# Values estimated by a neural network for possibly hypothetical materials (not simulated directly)

At the ML-r²SCAN+U+rVV10 level, HgCuCl₃ in P-1, #2 shows an E_f of -0.71 eV atom⁻¹. According to ML-r²SCAN, MnNi₅Zn₄ in P4/mbm, #127 has an E_f of -0.24 eV atom⁻¹. According to ML-r²SCAN, MnTiGe2 in Amm2 has an E_f of -0.33 eV atom⁻¹. According to ML-r²SCAN, LaZn₆Ge₆ in Fmm2, #42 has an E_f of -0.08 eV atom⁻¹.